Estimates for ideal, clean interfaces

## fluorite-type NiSi2(111)/monoclinic Y2Si2O7(110) interface
surrogate r2SCAN+rVV10 results
remark: this method failed a lab check: work of separation
work of separation (WoS): 0.97 J m⁻²

## 6H SiC(0001)B on P-3m1 MgO2H2(0001)
surrogate r2SCAN+rVV10 results
work of separation (WoS): 1.07 J m⁻²